Surrogate-model predictions

{"compound": "monoclinic HfO2", "space_group": "P21/c", "system": "Al on Hf's site next to O on Hf's site", "method": "ML-HSE", "binding energy (positive if they attract) (Al_Hf(-1) + O_Hf(0) → Al_Hf–O_Hf(-1)) [eV]": 0.68}
{"compound": "GeO₂ (germanium(IV) oxide)", "space_group": "P4₂/mnm", "system": "Fe–vacancy pair moving on the Ge sublattice, rutile, net charge -4", "method": "ML-HSE", "migration barrier [eV]": 2.61}
{"compound": "α-aluminum(III) oxide", "system": "Ti_Al-In_Al associate", "method": "ML-predicted HSE", "binding energy (positive if they attract) (In_Al(0) + Ti_Al(0) → In_Al–Ti_Al(0)) [eV]": 0.06}
{"compound": "3C-carborundum", "system": "O_C-Ge_Si associate", "method": "surrogate HSE", "binding energy (positive if they attract) (Fermi level at the valence band's top) [eV]": 0.1}
{"compound": "alpha-quartz SiO2", "space_group": "P3221", "system": "Fe on Si's site next to Zn on Si's site", "method": "ML-HSE", "remark": "shallow levels aren't counted", "transition level below conduction band (+1/0) [eV]": 7.04}
{"compound": "Si (elemental silicon)", "system": "interstitial vanadium next to O on a lattice site", "method": "ML-predicted HSE", "remark": "shallow levels aren't counted", "transition level above valence band (0/-1) [eV]": 1.02}
{"compound": "InGaZnO₄ (indium gallium zinc oxide)", "space_group": "P2/m", "system": "W_In-Nb_In associate, ordered alloy structure", "method": "ML-predicted HSE", "binding energy (positive if they attract) (Nb_In(+2) + W_In(+3) → Nb_In–W_In(+5)) [eV]": -1.3}
{"compound": "baddeleyite (zirconium(IV) oxide)", "system": "Si_Zr-Mn_Zr associate", "method": "ML-predicted HSE", "remark": "shallow levels aren't counted", "transition level above valence band (0/-1) [eV]": 1.95}
{"compound": "zinc blende boron nitride", "system": "V_N-Cl_N associate", "method": "ML-HSE", "binding energy (positive if they attract) (between neutral defects) [eV]": 3.29}
{"compound": "GaN (gallium mononitride)", "system": "Kᵢ-Hᵢ associate", "method": "ML-HSE", "binding energy (positive if they attract) (H_i(+1) + K_i(+1) → H_i–K_i(+2)) [eV]": -0.13}
{"compound": "ZrSiO4", "space_group": "I41/amd", "system": "In migration by the interstitial mechanism, zircon-type, charge +1", "method": "ML-predicted HSE", "migration barrier [eV]": 0.2}
{"compound": "rhombohedral lanthanum aluminium oxide", "system": "Hf_Al-Ga_Al associate", "method": "ML-estimated HSE", "binding energy (positive if they attract) (between neutral defects) [eV]": 0.08}